compound & space group & method & elastic shear modulus [GPa] \\
\hline
Pd2Te3 & P-3m1, #164 & ML-r2SCAN+rVV10 & 24.4 \\
Ga2(CO3)3 & P63/m & ML-r²SCAN & 38.7 \\
Sc6Sb5Te & C2/m & ML-GGA-PBEsol & 42.4 \\
RuAsTe & P-4m2, #115 & ML-r²SCAN & 87 \\
NaCu3O4 & P42/m, #84 & ML-r²SCAN & 35.0 \\
Pd2AgAu2 & Cmmm, #65 & ML-r²SCAN & 37.8 \\
GeSeS & P-1, #2 & ML-r2SCAN+D4 & 8.4 \\
LaZn3Te3As9 & C2/m & ML-r2SCAN+D4 & 24.7 \\
Ba4Ir7Ge6 & Im-3m, #229 & ML-r²SCAN & 51 \\
Li2PdTeO6 & R3, #146 & ML-r²SCAN & 60 \\
Zn3Be2O5 & P21, #4 & ML-r²SCAN & 74 \\
Mg2Sc4Ta3N12 & P1, #1 & ML-r²SCAN & 93 \\
SrBeGeO4 & Cc, #9 & ML-r²SCAN & 50 \\
PdVO4 & I41/amd, #141 & ML-r2SCAN+U & 38.0 \\
LaCu3S3 & R-3, #148 & ML-r2SCAN+rVV10 & 34.0 \\
TlVO3 (thallium metavanadate) & P-1, #2 & ML-r²SCAN & 11.3 \\
K3TaO4 & P-1, #2 & ML-r²SCAN & 13.6 \\
Mo32Se47 & C2, #5 & ML-r2SCAN+U & 23.7 \\
Pb5Bi4Ge2Te13 & P1, #1 & ML-r2SCAN+rVV10 & 18.0 \\
Ni2Ga3V(PO4)6 & R3, #146 & ML-r2SCAN+U & 62 \\
Y2CoRhZn & P-1, #2 & ML-r²SCAN & 29.5 \\
HgAu2Se2 & C2/m, #12 & ML-r2SCAN+rVV10 & 9.0 \\
Y24Al7RhO48 & P1 & ML-r²SCAN & 67 \\
MoRuOs & P21/m, #11 & ML-r²SCAN & 171 \\
CsScF4 & Pmmn, #59 & ML-r²SCAN & 18.9 \\
NiAsSi4 & Cmce, #64 & ML-r²SCAN & 58 \\
Na2CuGaO4 & P2/m, #10 & ML-r2SCAN+U & 73 \\
BeCdZn2P8 & C2, #5 & ML-r2SCAN+rVV10 & 44.3 \\
CoNb2O4 & Pnnm, #58 & ML-r²SCAN & 91 \\
La2Ni2Al & Pmc21, #26 & ML-r²SCAN & 21.6 \\
Y2Pd2Pb & P4/mbm, #127 & ML-r²SCAN & 32.3 \\
Ga4BiSb3 & P2/m & ML-r2SCAN+rVV10 & 29.0 \\